Estimated by a model fitted to DFT

ML-r²SCAN+rVV10 gives tetragonal NbIr(100)/tetragonal zinc cyanamide (110) (remark: this method failed a lab check: work of separation) a work of separation of 1.59 J/m².

ML-r²SCAN+rVV10 gives tetragonal FeNi(001)/hexagonal Ru$_{7}$B$_{3}$(0001) a work of separation of 5.22 J/m².

ML-r²SCAN+rVV10 gives hexagonal carbon(0001)/rhombohedral RbNdSe$_{2}$(10$\bar{1}$1) (remark: this method failed a lab check: work of separation) a work of separation of 0.21 J/m².

ML-r²SCAN+rVV10 gives cubic YZn(110)/cubic FeNi$_{3}$(111) a work of separation of 3.57 J/m².

ML-r²SCAN+rVV10 gives tetragonal MnIr(110)/tetragonal diplatinum silicide (101) a work of separation of 3.7 J/m².

ML-r²SCAN+rVV10 gives orthorhombic Zr$_{2}$Se(100)/cubic LaZn(110) a work of separation of 1.65 J/m².

ML-r²SCAN+rVV10 gives titanium(0001) on top of YLF(101) (remark: this method failed a lab check: a work of adhesion's change between two substrates) a work of separation of 1.01 J/m².

ML-r²SCAN+rVV10 gives yttrium(0001) on top of lithium phosphate (110) (remark: this method failed a lab check: a work of adhesion's change between two substrates) a work of separation of 0.79 J/m².